## YLaTe3 (yttrium lanthanum telluride) (P21/m), T = 300 K
ML-r²SCAN+rVV10 results
50% thermal conductivity accumulation frequency: 35 cm^-1

## Ca5Al2Ga2Co2Au (P-3m1)
ML-r²SCAN results
C_abs/V of a small sphere in water (400–700 nm): 23 μm²/μm³

## AgBiCr4O8 (silver bismuth chromium oxide) (F-43m)
ML-r²SCAN results
lattice vibrational free energy at 600 K: -44 meV per atom

## Sc-Cs-Ag compound ScCs4Ag3 (P4/mmm)
ML-r²SCAN results
shear wave velocity: 1.15 km s⁻¹